Estimates, from a fitted model

For each compound: ML-estimated formation enthalpy [eV/atom]; ML-estimated Debye temperature [kelvins]; ML-estimated hardness [GPa]; ML-estimated polycrystalline Young's modulus [GPa]; ML-estimated thermal conductivity [W/m·K]
Pt11Ca2 -0.40 280 3.92 217 33.9
BiS0.96Se0.04I -0.40 140 0.74 30.6 0.70
P63 Br3N 0.18 120 0.57 12.6 1.26
Al5MnP -0.29 540 5.7 169 8.5
VHg3 0.10 150 1.25 69 17.1
Rb9Se35V14 -0.9 160 1.72 27.2 0.76
CoBa2Se4IO11 -1.6 250 2.79 48.4 1.21
PdP -0.49 300 6.1 134 17.7
BrCl5 -0.14 140 0.449 10.6 0.97
TiCu2S4 -0.8 300 2.64 66 1.45
monoclinic Be2N6 (P21/c, No. 14) 0.06 460 3.23 56 8.0
Zn3O2 -1.3 360 4.87 109 3.47
Bi4GeO8 -1.4 260 4.41 90 1.11
cubic BiSc (Fm-3m, No. 225) -0.9 220 2.52 86 23.4
orthorhombic Au2S3 (Fdd2, No. 43) 0.03 160 1.49 33.2 2.85
Ti2Pr2O7 -3.6 500 9.6 218 1.76
MoK4O5 -2.0 280 1.83 42.7 1.55
InTe0.9702Nb0.0198 -0.37 160 1.06 39.4 0.90
Bi2Se0.7S2.3 -0.31 180 1.20 49.1 0.76
Ce2TeF4 -3.8 280 4.17 92 2.14
Ga5Fe2 -0.19 390 5.9 168 3.57
BaH12O6F2 -1.5 330 1.00 31.3 1.27
Mg0.97Ni0.03O -3.0 940 8.9 312 27.5
CuGa9Gd15Nd2 -0.55 220 3.03 77 2.84
AgH2ClO -0.8 200 0.51 21.0 0.80
AgGaEuClO3 -2.2 280 4.44 83 2.61
TiLi2Na2O4 -2.5 570 4.17 104 2.46
CdSeO4 -1.1 310 2.59 71 3.83
In7Ta 0.00 160 1.14 56 19.1
EuNaF4 -3.8 340 2.79 79 3.36
AlBr -0.9 210 1.15 30.2 2.38
NbP2 -0.77 600 11.4 280 17.0